Estimates, from a fitted model

Columns: ML-estimated bandgap [eV]; ML-estimated volume per atom V₀ [Å³]; ML-estimated bulk modulus [GPa]
LuOF is 7.20 12.6 147
Te<sub>0.85</sub>Se<sub>0.15</sub> is 0.52 33 19.6
BaAgSeF is 2.49 22 53
Ba<sub>2.7</sub>Sr<sub>0.3</sub>Ta<sub>2</sub>ZnO<sub>9</sub> is 4.32 13.7 141
SrTb2ZnS5 [I4/mcm] is 2.59 22 68
RbYGeS4 is 3.19 26 26.3
Si0.8Ge0.2S2 is 3.55 24 24.1
Cs<sub>6</sub>Mn<sub>3</sub>Al<sub>8</sub>Te<sub>18</sub> is 2.33 37 17.3
TlH<sub>6</sub>PdC<sub>5</sub>O<sub>4</sub> is 3.01 11.6 15.6
SnH<sub>5</sub>CI<sub>2.6</sub>Br<sub>0.4</sub>P<sub>2</sub> is 1.80 22 10.6
GaClS is 3.87 25 20.6
BaScCuSe3 is 1.64 24 53
Cu<sub>0.84</sub>Cr<sub>0.16</sub>WO<sub>4</sub> [P2/c] is 2.19 11.0 145
KSn<sub>0.85</sub>Ge<sub>0.15</sub>Sb is 0.54 36 25.1
Mg<sub>0.7</sub>Ca<sub>0.3</sub>H<sub>2</sub> is 4.02 10.6 48.1
Tl4Mg7V6O24 is 3.09 13.7 69